A fitted model's guesses for known or invented materials (not first-principles results):

With ML-r²SCAN+rVV10, we obtain for glassy Ta66S34 (remark: a learned potential made the glass) a mass density of 12.9 g cm⁻³.
With ML-HSE06, we obtain for HgC4Se4 (space group I4/mcm, #140) a predicted E_gap of 1.0 eV.
With ML-r²SCAN with HSE06 band edges, we obtain for 4H-SiC(0001) contacted by PtSi (remark: this method failed a lab check) an electron Schottky barrier of 1.8 eV.
Calculations on glassy 57.5B2O3–42.5MgO (mol%) with ML-r²SCAN+rVV10 (remark: a learned potential made the glass) yield a per-atom formation energy of -2.7 eV per atom.
Calculations on Ta2VSi6 (space group P-62m) with ML-PBEsol yield a predicted E_gap of 0.0 eV.
Calculations on sulfur vacancy hopping in Y2ZnS (space group Cmcm, #63) (path: the easiest) with ML-r²SCAN on a learned potential's paths yield a migration barrier of 2.3 eV.
Calculations on amorphous Si44La32Y24 oxide with an ML model of a learned potential yield a mass density of 4.5 g cm⁻³.
With ML-HSE06, we obtain for the (10-11) surface of Zn2RhGa3O8 (space group R-3, #148) (from the bulk band edges) an E_vac − E_VBM of 6.3 eV.
With ML-r²SCAN+rVV10, we obtain for the Fe(110)–1L-GeSe interface an unrelaxed W_sep of 3.3 J/m^2.
Calculations on the interface between Al and a-ZrO2, interfacial oxygen 4.5 nm⁻² with ML-r2SCAN (remark: a learned potential made the glass) yield a rigid work of separation of 3.3 J/m^2.
With an ML model of a learned potential, we obtain for glassy 80.2TeO2–19.8La2O3 (mol%) a mass density of 5.0 g cm⁻³.
Calculations on C16H17P (space group P2_1, #4) with ML-r²SCAN+rVV10 yield a mh of 8 m_e.
Calculations on the NiSi2(110)–1L-BiOI interface with ML-r²SCAN+rVV10 yield an unrelaxed W_sep of 0.3 J/m^2.
Calculations on Ca12La4Al4Zn3Fe (space group I4) with ML-r2SCAN yield a formation energy per atom of -0.1 eV per atom.
With ML-r2SCAN, we obtain for IrSn on GaSb(110) a γ_int of 0.5 J/m^2.
Calculations on a sodium substitutional on calcium in Ca3P2 (space group Ia-3, #206) with an ML model of the study of a defect (r²SCAN, against HSE06's band edges, with one trapped carrier's self-interaction removed) (remark: further charges may be stable) yield a defect formation energy at mid-gap under the most favorable growth conditions of 1.0 eV.